Estimated by a model fitted to DFT

ML-predicted r2SCAN+rVV10 gives ScRh3(100) (Pm-3m) grown on Ti9Se2(010) (Pbam) a work per unit area to separate the interface into two free surfaces of 3.99 J m-2.